Estimates, from a fitted model

Columns: ML-estimated linear thermal expansion coefficient [10⁻⁶/K]; ML-estimated average atomic volume [Å³/atom]; ML-estimated highest zone-centre phonon frequency [cm⁻¹]; ML-estimated Debye characteristic temperature [kelvin]; ML-estimated thermal conductivity [W/m·K]
TmGdO<sub>3</sub>: 9.2, 14.01, 620, 400, 2.4
F: 44.1, 15.15, 1100, 160, 2.3
InBrO<sub>4</sub> (Pcca, #54): 28.0, 15.99, 860, 240, 2.1
Cr<sub>5</sub>Ba<sub>10</sub>P: 22.3, 41.4, 230, 120, 0.9
PtTa<sub>2</sub>Sn<sub>2</sub>Cu: 8.9, 18.47, 240, 260, 7.1
Al<sub>2</sub>C<sub>3</sub>N<sub>6</sub>: 10.6, 11.48, 2300, 610, 9
Zr<sub>3</sub>Si<sub>0.1</sub>Pt<sub>0.9</sub>O<sub>8</sub>: 6.4, 11.48, 800, 450, 3.7
Sr0.86Ca0.14CO3: 22.5, 12.76, 1600, 420, 1.1
Mo<sub>0.99</sub>W<sub>0.01</sub>: 5.1, 15.52, 260, 450, 160
Nb0.2Mo0.8C0.94: 6.1, 10.60, 700, 740, 42
Re<sub>2</sub>Cu<sub>2</sub>O<sub>7</sub>: 12.5, 13.00, 860, 280, 3.1
TbAgP2: 12.8, 18.90, 320, 320, 18
ZnNiP<sub>2</sub>: 11.2, 14.90, 400, 420, 18
Sc<sub>5</sub>CaLi<sub>3</sub>S<sub>10</sub>: 14.6, 19.14, 400, 410, 2.3
Nb<sub>2</sub>SbSe: 9.3, 19.29, 290, 310, 10
LiSr<sub>4</sub>Br<sub>3</sub>N<sub>6</sub>: 24.0, 19.84, 1500, 260, 1.4
AuPdNiCo: 14.6, 13.55, 250, 280, 65
Ge2I2O: 21.7, 29.5, 670, 150, 1.0
ordered K<sub>0.5</sub>Li<sub>0.5</sub>AsO<sub>3</sub>: 19.1, 13.59, 950, 390, 2.8
La<sub>3</sub>Si<sub>5</sub> (Cmcm, #63): 12.6, 22.4, 400, 370, 12
Na0.99Mg0.86Mn0.14O2: 16.6, 11.13, 650, 570, 5.2
YHO2: 10.5, 11.12, 2300, 470, 4.9
TiCr2Al: 11.6, 13.97, 350, 510, 17
Os<sub>2</sub>Zn<sub>2</sub>O<sub>7</sub>: 4.8, 10.94, 720, 480, 5.8